formula, space group, case, theory, remark, (0/1-) level relative to the valence band maximum [eV]
YMo2SbO9, "C2/c, No. 15", Cr(Mo) center, ML-DD-RSH-CAM, further charges may be stable, 3.15
RhGeTe3, "R-3, No. 148", I(Te) center, ML-r2SCAN+rVV10 with HSE06 band edges, further charges may be stable, 0.60
Ge3N4, "Fd-3m, No. 227", Co(Ge) center, ML-HSE, further charges may be stable, 1.01
SnS2, "R-3m, No. 166", In(Sn) center, ML-r2SCAN+rVV10 with HSE06 band edges, further charges may be stable, 0.66
Sr2Si, "Pnma, No. 62", Li(Sr) center, ML-r2SCAN with HSE06 band edges, further charges may be stable, 0.01
Sr2ZnBiP, "P21/m, No. 11", Fe(Zn) center, ML-r2SCAN+rVV10 with HSE06 band edges, further charges may be stable, 0.70
KLiU2S5, I4/mcm, K vacancy, ML-r2SCAN+rVV10 with HSE06 band edges, further charges may be stable, 0.33
CaS, "R3m, No. 160", N(S) center, ML-HSE, further charges may be stable, 1.34
ScAlO3, "R-3c, No. 167", Vac(O) center, ML-r2SCAN with HSE06 band edges, further charges may be stable, 5.90
PbTiO3, "I4/m, No. 87", H(i) center, ML-DD-RSH-CAM, further charges may be stable, 3.90
La3Cu3Bi4, "I-43d, No. 220", Co(Cu) center, ML-r2SCAN+rVV10 with HSE06 band edges, further charges may be stable, 0.39
Zn3Sn2P4Te, Cmc21, P vacancy, ML-DD-RSH-CAM, further charges may be stable, 0.78
GaAl3N4, Cm, interstitial N, ML-r2SCAN with HSE06 band edges, further charges may be stable, 2.81
HfO2, Pbca, Mg on Hf's site, ML-r2SCAN with HSE06 band edges, further charges may be stable, 1.03
Ca3Si12SnN18, "P-4m2, No. 115", Vac(N) center, ML-HSE, further charges may be stable, 2.43
SiC3Se2S6, "P63/mmc, No. 194", Vac(Se) center, ML-HSE, further charges may be stable, 2.00
Na3NbO4, "C2/c, No. 15", Vac(O) center, ML-DD-RSH-CAM, further charges may be stable, 6.44
Ta2WMo2O14, "R-3m, No. 166", Ti(Ta) center, ML-r2SCAN with HSE06 band edges, further charges may be stable, 1.01
Li2O2, "C2/m, No. 12", Cl(O) center, ML-DD-RSH-CAM, further charges may be stable, 4.47
Zr2NiRuBi2, "I-42d, No. 122", Vac(Zr) center, ML-r2SCAN with HSE06 band edges, further charges may be stable, 0.19
Ca2ZnAsN, P21/m, Li on Ca's site, ML-HSE, further charges may be stable, 0.00
CaCuN, P63/mmc, Ca vacancy, ML-r2SCAN with HSE06 band edges, further charges may be stable, 0.00
Ag3VTe4, P-43m, C on Te's site, ML-HSE, further charges may be stable, 0.37
Au3Cu3P2S8, "P321, No. 150", B(S) center, ML-r2SCAN with HSE06 band edges, further charges may be stable, 0.67